Compound	Symmetry	System	Method	Remark	Result
orthorhombic Bi2PdMg	Amm2	-	ML-r²SCAN	-	Drude plasma frequency calculated with r2SCAN 5.3 eV
ZnMn4Si5O15	P21	(100) surface	ML-r2SCAN+U	-	E_vac − E_VBM 5.7 eV
monoclinic arsenic pentoxide(111) surface	C2/c	from the bulk band edges	ML-r²SCAN	-	E_vac − E_VBM 8.5 eV
a-Sn0.74Nb0.14W0.12O2.19	-	-	ML-r2SCAN+rVV10	a learned potential made the glass	mass density 6.3 g/cc
a-Si0.81Ti0.19O2	-	-	ML-HSE	a learned potential made the glass	estimated Eg (with band tails) 5.2 eV
monoclinic Ti4FeO8	C2/m	neutral Fe vacancy (VFe), in the iron-rich limit	ML-r²SCAN	-	defect formation energy 0.3 eV
film of palladium diantimonide (100) on gallium arsenide (110), fit 2	-	-	ML-r2SCAN+rVV10 with HSE06 band edges	this method failed a lab check	ΦBn 0.9 eV
trigonal Bi2IrMg	P-3m1	-	ML-r²SCAN	-	intraband plasma frequency 5.0 eV
a-Te0.75As0.25	-	-	ML-r2SCAN+D3	a learned potential made the glass	estimated E_gap (excl. tail states) 0.9 eV
Cu2CdSiTe4(001)/trigonal silica(10-11) interface, fit 2	-	-	ML-r2SCAN+rVV10	this method failed a lab check	work of separation W_sep 1.1 J m-2
a-SiO2/a-HfO2 heterostructure with a ternary oxide interlayer of 50 cation% Dy and 50 cation% Tl at a cation sheet density of 10.9×10¹⁴ cm⁻²	-	-	ML-r²SCAN	a learned potential made the glass; this method failed a lab check; the HfO2 is largely crystalline	threshold voltage shift -0.80 V
rhombohedral Re4Sc3Ca	R-3m	-	ML-r²SCAN	-	intraband plasma frequency 3.5 eV